Machine-learning estimates, not calculations

estimated HSE06 predicts that one Si atom in place of a host C atom immediately neighbouring the Si vacancy in 4H-SiC has an energy gain upon Si_C(+1) + v_Si(0) + 2 h⁺ → Si_C–v_Si(+3) of 3.55 eV.
ML-predicted HSE06 gives a complex of a C atom occupying a N site and interstitial Fe in cubic BN an equilibrium binding energy at mid-gap of 1.49 eV.
ML-HSE06 predicts that Sc on the Al site paired with a Ni interstitial in sapphire (Al2O3) has a binding energy (positive if they attract) (Sc_Al(-1) + Ni_i(-1) → Sc_Al–Ni_i(-2)) of 1.32 eV.
estimated HSE06 gives a complex of the Co interstitial and W on the Hf sublattice at nearest-neighbour separation in ferroelectric orthorhombic HfO2 a binding energy with pair and constituents neutral of 0.63 eV.
ML-predicted HSE06 predicts that P on Si's site next to interstitial Ni in diamond cubic Si has a fixed-charge binding energy (q = +1) of -0.08 eV.
estimated HSE06 gives a complex of interstitial F and one O atom in an interstitial position at nearest-neighbour separation in monoclinic ZrO2 a binding energy when E_F lies at the conduction band's bottom of 0.08 eV.
ML-predicted HSE06 predicts that the 1NN complex of a single Cd atom replacing Zn with a vacancy left by a missing Zn atom in InGaZnO4 (P2/m) (an ordered alloy) has a defect-pair binding energy for Cd_Zn(+1) + v_Zn(+1) → Cd_Zn–v_Zn(+2) of 0.38 eV.